Estimates, from a fitted model

Columns: ML-estimated fundamental gap [electron-volts]; ML-estimated static relative permittivity; ML-estimated volume per atom [Å³]; ML-estimated shear modulus [GPa]; ML-estimated Debye temperature Θ_D [K]
KTl(MoO4)2 3.1 9.0 16.3 14.5 224
MnSbS2 1.4 25.9 22 21.1 235
K0.25TbAg0.75S2 2.3 14.8 23 28.5 246
Te0.02C0.98 (Fd-3m) 4.3 5.8 6.4 381 1702
SrTeSe2O9 3.7 10.8 14.8 20.8 268
GeS0.27Se0.73 1.3 21.5 22 20.7 230
K2LiScSe3 2.4 10.7 27 12.9 215
RbEuTe2 1.2 9.2 39 12.2 144